Estimates, from a fitted model

Columns: ML-estimated lattice constant a [nm]; ML-estimated highest phonon frequency [cm-1]
NdCdAgP2 (neodymium cadmium silver phosphide) (P-3m1, No. 164) | 0.4276 289
Ruddlesden–Popper Nd2Ti2S2O5 | 0.3841 658
Na4Eu2GaAs4 (sodium europium gallium arsenide) (P63mc, No. 186) | 0.704 242
YbAl2Ru5 (I4/mmm) | 0.670 361
Fe4NiSiB2 (I4/mcm) | 0.5725 610
Nb0.29V0.71C (Fm-3m) | 0.4390 690
Sn3SiS5O19 (P63, No. 173) | 0.865 1273
Pd0.5Y0.5 (Fm-3m) | 0.3747 124
Ni3AsSe4I (P63mc, No. 186) | 0.5269 313
LiCr0.78Mn1.22O4 (Fd-3m) | 0.863 686
InSn2Br4.9H0.1 (I4/mcm, No. 140) | 0.940 320
Cu-Fe-Sn compound Cu2FeSn (Fm-3m, No. 225) | 0.6077 211
MnAl9N (manganese aluminum nitride) (R-3m, No. 166) | 0.687 539
Zr-Sn-Os compound Zr(SnOs)2 (I4/mmm, No. 139) | 0.5132 256
MgYb2Te4 (Fd-3m) | 1.241 204
YbFe4Ga3O12 (ytterbium iron gallium oxide) (R32, No. 155) | 0.745 723
HfGeIn2 (P4/nmm, No. 129) | 0.4189 201
TmTaO4 (P42/mnm) | 0.5270 835
Zr2Al0.44Pb0.56C (zirconium aluminum lead carbide) (P63/mmc, No. 194) | 0.3346 568
Lu0.16VGd0.84O4 (lutetium vanadium gadolinium oxide) (I41/amd, No. 141) | 0.723 889
Ge0.5267Al0.0163Sn0.405Mn0.052S (Fm-3m, No. 225) | 0.794 325
Na2ZnSe2O (R-3m, No. 166) | 0.5044 532
S15Sb2Sm8 (I41cd, No. 110) | 0.961 340
Y-Co-Mg compound Y4.5CoMg0.5 (F-43m, No. 216) | 1.258 209
Rb2TiTeO6 (R-3, No. 148) | 0.643 805
SrFeNiAs2 (I4/mmm) | 0.4007 263
Pr0.98Sb0.7695Bi0.0405Te1.21 (P4/nmm, No. 129) | 0.4502 165
BaFeO2H (P63/mmc, No. 194) | 0.4189 1526
Zr2RhC2 (zirconium rhodium carbide) (I4/mmm, No. 139) | 0.3405 682
Ta-Pt-Sn compound TaPtSn (F-43m, No. 216) | 0.6184 186
Ir0.996Ni0.004Sb3 (iridium nickel antimonide) (Im-3, No. 204) | 0.936 217
Ce0.26Hf0.37Zr0.37PdSn0.96Ge0.04 (F-43m, No. 216) | 0.746 220